Machine-learning estimates, not calculations

Compound; Symmetry; Case; Functional; Result
4H-SiC; -; vanadium-for-Si substitution complexed with a Pt-for-C substitution; ML-estimated HSE; binding energy (positive if they attract) (Pt_C(+2) + vanadium_Si(+1) → Pt_C–vanadium_Si(+3)) 0.69 eV
monoclinic HfO2; P21/c; first-neighbour pair formed by a single N interstitial and Na substituting for Hf; ML-estimated HSE06; binding energy (positive if they attract) (Na_Hf(-1) + N_i(+3) → Na_Hf–N_i(+2)) 2.37 eV
alpha-GaN; -; P_Ga-Si_N pair; ML-HSE06; binding energy with pair and constituents neutral 3.41 eV